Surrogate-model predictions

When Be on In's site next to interstitial N in bixbyite In2O3 [Ia-3] is calculated with ML-HSE06, the pair binding energy at total charge +1 is 2.26 eV.
When a Ba_Ga substitution paired with O on the Sb site in zinc-blende GaSb is calculated with estimated HSE06, the binding energy (positive if they attract) (Ba_Ga(-1) + O_Sb(0) → Ba_Ga–O_Sb(-1)) is 1.43 eV.
We ran surrogate HSE06 on substitutional Na on the Zn site next to a single Cd atom replacing Zn in wurtzite ZnO and found that its pair binding energy for a Fermi level at the conduction band's bottom is -0.01 eV.
We ran ML-predicted HSE06 on Y on Ge's site next to Zr on Ge's site in quartz-type GeO2 and found that its pair binding energy (Y_Ge(-1) + Zr_Ge(0) → Y_Ge–Zr_Ge(-1)) is 0.07 eV.
When Fe on Al's site next to Sb on Al's site in α-Al2O3 is calculated with ML-estimated HSE06, the binding energy for Fe_Al(-1) + Sb_Al(0) → Fe_Al–Sb_Al(-1) is 0.36 eV.
When O on the As sublattice directly beside W occupying one B site in cubic BAs is calculated with ML-predicted HSE06, the binding energy (positive if they attract) (O_As(0) + W_B(+1) → O_As–W_B(+1)) is 1.96 eV.
We ran surrogate HSE06 on one In atom in place of a host Ga atom in the first coordination shell of La at a site normally held by Ga in monoclinic Ga2O3 and found that its neutral binding energy is -0.01 eV.
We ran surrogate HSE06 on a complex of a Si atom occupying a C site and a vacant C site in 4H-SiC and found that its pair binding energy (Si_C(0) + v_C(-2) → Si_C–v_C(-2)) is 1.37 eV.